| formula | symmetry | case | method | remark | result |
|---|---|---|---|---|---|
| AgHg2ScS4 | I-42m | - | ML-GW (G0W0 from HSE06) | - | estimated electronic band gap 2.0 eV |
| Ti3SiC2(0001) on top of RuSb2(110) | - | - | ML-r²SCAN+rVV10 | this method failed a lab check | interface separation energy 3.2 J m⁻² |
| Hf5Si3/BP(001) | - | - | ML-DFT (r2SCAN) | - | areal energy density of the interface 1.1 J m⁻² |
| In11Sn6C6 | P21/c | - | ML-hybrid DFT (HSE06) | - | heat of formation 0.1 eV per atom |
| CrAl3 | Pm-3m | Al_i diffusion, path: the easiest | ML-r²SCAN on a learned potential's paths | - | migration barrier Em 0.3 eV |
| CaSr3Ti2Ge2O12 | P4/mmm | - | ML-DFT (r2SCAN) | - | heat of formation -3.0 eV per atom |
| amorphous SiSrTiOx (Si:Sr:Ti = 41:36:23) | - | - | ML-DFT (r2SCAN) | a learned potential made the glass | estimated band gap Eg including band-tail states 3.4 eV |
| CH6F6N3As | R-3m | - | ML-r²SCAN+rVV10 | - | compression modulus 20 GPa |